Surrogate-model predictions

HfO2 in Pca21, Hf on O's site next to W on Hf's site | ML-predicted HSE06 | pairing energy (positive = bound) for neutral pair from neutral constituents: 2.13 eV